Calculated results with some random noise added

{"compound": "corundum (Al2O3)", "system": "nearest-neighbor pair of a Cu interstitial and N in place of one O atom", "method": "approximate HSE06", "neutral binding energy [eV]": 6.22}
{"compound": "InGaZnO4", "space_group": "P2/m", "system": "W on the In sublattice next to Ga at a site normally held by Zn, an ordered alloy", "method": "approximate HSE06", "remark": "Ga_Zn–W_In(+4) may not be converged", "+4/+3 ionization level above the VBM [eV]": 2.14}
{"compound": "monoclinic ZrO2", "system": "complex of chlorine on the oxygen site and an extra, interstitial oxygen atom", "method": "approximate HSE06", "transition level above valence band (-1/-2) [eV]": 5.48}
{"compound": "4H-SiC", "space_group": "P63mc", "system": "fluorine atom at an interstitial site beside a Cl_C substitution", "method": "approximate HSE06", "fixed-charge binding energy (q = +2) [eV]": 2.16}
{"compound": "monoclinic HfO2", "system": "In_Hf-Li_i pair", "method": "approximate HSE06", "remark": "some electrons of In_Hf–Li_i(-2) may be the host's own", "0/-2 level relative to the VBM [eV]": 5.63}
{"compound": "Si", "system": "interstitial Ti in the 0 charge state, diamond-cubic, unpaired electrons: 2", "method": "approximate HSE06", "migration barrier (in all three dimensions) [eV]": 2.47}
{"compound": "β-Si3N4", "system": "Ti occupying one Si site and substitutional Mg on the Si site side by side", "method": "approximate HSE06", "remark": "the host may rearrange around Mg_Si–Ti_Si(+1)", "binding energy (positive if they attract) (Mg_Si(0) + Ti_Si(0) + h⁺ → Mg_Si–Ti_Si(+1)) [eV]": 0.1}
{"compound": "rutile GeO2", "system": "Co(i) in the +2 charge state, unpaired electrons: 1", "method": "approximate r2SCAN", "remark": "By the program's test, r2SCAN's top is a crossing of two electronic states, and not a smooth saddle; If the spin changes on the way, to 3 unpaired electrons, the barrier in r2SCAN could be as low as 0.66 eV; If the spin changes on the way, to 3 unpaired electrons, the barrier in HSE06 could be as low as 0.41 eV", "energy barrier for diffusion (excluding formation) (along [0 0 1]) [eV]": 1.89}
{"compound": "wurtzite AlN", "space_group": "P63mc", "system": "Be_Al-Ge_Al complex", "method": "approximate HSE06", "energy of the +1/0 transition below the conduction band bottom [eV]": 4.99}
{"compound": "wurtzite GaN", "space_group": "P63mc", "system": "C on the N sublattice next to a vacancy left by a missing N atom", "method": "approximate HSE06", "binding energy for C_N(-1) + v_N(+1) → C_N–v_N(0) [eV]": 0.54}
{"compound": "litharge-type SnO", "system": "Na on Sn's site next to interstitial H", "method": "approximate HSE06", "binding energy when E_F lies at the conduction band's bottom [eV]": 0.68}
{"compound": "Si2N2O", "space_group": "Cmc21", "system": "phosphorus substituting for silicon beside boron in place of one silicon atom", "method": "approximate HSE06", "+1/0 level below the conduction band minimum [eV]": 6.2}